Machine-learning estimates, not calculations

hexagonal ZrB2(0001)/MgCu2-type YNi2(111) by ML-r²SCAN+rVV10 => interfacial work of separation 4.69 J/m^2
P63/mmc CuS(0001) on P63/mmc Nb2GaC(0001) by ML-r²SCAN+rVV10 => interfacial work of separation 4.1 J/m^2
cubic TbHg(111)/hexagonal Ti2GaC(0001) by ML-r²SCAN+rVV10 => interfacial work of separation 3.1 J/m^2
tetragonal PdHg(101)/TaN(11-20) [P-6m2] by ML-r²SCAN+rVV10 => interfacial work of separation 2.6 J/m^2
B35 CoSn(20-21)/rhombohedral Ga2O3(10-11) by ML-r²SCAN+rVV10 (remark: this method failed a lab check: work of separation) => interfacial work of separation 1.56 J/m^2
L12 Ni3Si(111)/fcc Cu(100) by ML-r²SCAN+rVV10 => interfacial work of separation 3.64 J/m^2
P42/mnm IrO2(101) on P-6m2 MoP(0001) by ML-r²SCAN+rVV10 => interfacial work of separation 4.95 J/m^2
zinc-blende BN(110)/rhombohedral ZnTiO3(10-14) by ML-r²SCAN+rVV10 => interfacial work of separation 1.98 J/m^2
hexagonal Be(10-11)/cubic Li2Se(111) by ML-r²SCAN+rVV10 (remark: this method failed a lab check: work of separation) => interfacial work of separation 0.46 J/m^2
P6/mmm YbSi2(11-21) on Fm-3m PrH2(111) by ML-r²SCAN+rVV10 => interfacial work of separation 1.6 J/m^2
Rh(001) on Ta3N5(011) (pseudobrookite structure) by ML-r²SCAN+rVV10 (remark: this method failed its lab check) => interfacial work of separation 2.57 J/m^2
monoclinic MoO2(10-1)/hexagonal YB2(11-20) by ML-r²SCAN+rVV10 => interfacial work of separation 2.61 J/m^2
Pm-3m ThTe(110) on R-3 BiI3(01-12) by ML-r²SCAN+rVV10 (remark: this method failed a lab check: work of separation) => interfacial work of separation 1.14 J/m^2
α-Ti2Se(010)/hexagonal NbSe2(0001) by ML-r²SCAN+rVV10 => interfacial work of separation 1.95 J/m^2
orthorhombic BaAg2(112)/tetragonal V3B2(100) by ML-r²SCAN+rVV10 => interfacial work of separation 2.39 J/m^2
B2 SmRh(111)/cubic PbSe(100) by ML-r²SCAN+rVV10 (remark: this method failed a lab check: work of separation) => interfacial work of separation 1.81 J/m^2
face-centered cubic Pt(100)/orthorhombic CsCuO(010) by ML-r²SCAN+rVV10 (remark: this method failed a lab check: work of separation) => interfacial work of separation 0.86 J/m^2
monoclinic YTaO4(001)/tetragonal WO3(001) by ML-r²SCAN+rVV10 => interfacial work of separation 0.73 J/m^2
hexagonal TlInS2(10-12)/tetragonal BiOBr(001) by ML-r²SCAN+rVV10 => interfacial work of separation 0.25 J/m^2
tetragonal NbRu(101)/tetragonal KrF2(112) by ML-r²SCAN+rVV10 (remark: this method failed a lab check: work of separation) => interfacial work of separation 6 J/m^2
tetragonal Ti5Se4(100)/cubic perovskite KMgH3(110) by ML-r²SCAN+rVV10 (remark: this method failed a lab check: work of separation) => interfacial work of separation 0.78 J/m^2
orthorhombic Si2N2O(110)/orthorhombic KO(111) by ML-r²SCAN+rVV10 => interfacial work of separation 1.13 J/m^2
orthorhombic PtSi(101)/trigonal Li2CeP2(0001) by ML-r²SCAN+rVV10 (remark: this method failed a lab check: work of separation) => interfacial work of separation 1.22 J/m^2
Im-3m Ta(110) on P63/mmc Na3As(0001) by ML-r²SCAN+rVV10 (remark: this method failed a lab check: work of separation) => interfacial work of separation 1.17 J/m^2